Calculated results with some random noise added

Crystal  System  Functional  Remark  Migration barrier (within the (0 1 0) plane) [eV]
polar orthorhombic HfO2  La–vacancy pair moving on the Hf sublattice, -5 charge state  approximate r²SCAN  The r2SCAN search in 96 sites also met a path whose top is at only about 2.7 eV  3.3